At the ML-HSE06 + SOC level, GaAs/Cd0.1875Mg0.8125S0.4375Se0.5625 on InP(001) (remark: this method failed a lab check) shows a VBM of GaAs relative to Cd$_{0.1875}$Mg$_{0.8125}$S$_{0.4375}$Se$_{0.5625}$ of 1.9 eV.

According to ML-HSE06 + SOC, the GaAs–In$_{0.25}$Al$_{0.6875}$Ga$_{0.0625}$P heterointerface on a (001) GaAs substrate (remark: this method failed a lab check) has a VBM of GaAs relative to In$_{0.25}$Al$_{0.6875}$Ga$_{0.0625}$P of 0.8 eV.

According to ML-HSE06 + SOC, the Si$_{1-x}$Ge$_{x}$ (x = 0.1875)–Si$_{0.40625}$Ge$_{0.53125}$Sn$_{0.0625}$ heterointerface on a (110) GaAs substrate (remark: this method failed a lab check) has a VBM of Si$_{0.8125}$Ge$_{0.1875}$ relative to Si$_{0.40625}$Ge$_{0.53125}$Sn$_{0.0625}$ of -0.3 eV.

According to ML-HSE06 + SOC, In0.125Al0.6875Ga0.1875N/In0.3125Al0.6875N on GaN(0001) (remark: this method failed a lab check) has a VBM of In$_{0.125}$Al$_{0.6875}$Ga$_{0.1875}$N relative to In$_{0.3125}$Al$_{0.6875}$N of -0.3 eV.

According to ML-HSE06 + SOC, the GaSb–In$_{x}$Al$_{1-x}$P (x = 0.75) heterointerface on a (001) GaAs substrate (remark: this method failed a lab check) has a VBM of GaSb relative to In$_{0.75}$Al$_{0.25}$P of 1.6 eV.

According to ML-HSE06 + SOC, In0.3125Ga0.6875P0.5625Sb0.4375/CdS0.375Se0.0625Te0.5625 on Ge(110) (remark: this method failed a lab check) has a VBM of In$_{0.3125}$Ga$_{0.6875}$P$_{0.5625}$Sb$_{0.4375}$ relative to CdS$_{0.375}$Se$_{0.0625}$Te$_{0.5625}$ of 0.4 eV.

According to ML-HSE06 + SOC, the In$_{x}$Al$_{1-x}$As (x = 0.8125)–Al$_{0.3125}$Ga$_{0.6875}$As$_{0.9375}$Sb$_{0.0625}$ heterointerface on a (001) InP substrate (remark: this method failed a lab check) has a VBM of In$_{0.8125}$Al$_{0.1875}$As relative to Al$_{0.3125}$Ga$_{0.6875}$As$_{0.9375}$Sb$_{0.0625}$ of -0.1 eV.

At the ML-HSE06 + SOC level, the In$_{x}$Al$_{1-x}$P (x = 0.8125)–InAs$_{1-x}$P$_{x}$ (x = 0.9375) heterointerface on a (001) In$_{0.05}$Ga$_{0.95}$As substrate (remark: this method failed a lab check) shows a VBM of In$_{0.8125}$Al$_{0.1875}$P relative to InAs$_{0.0625}$P$_{0.9375}$ of -0.2 eV.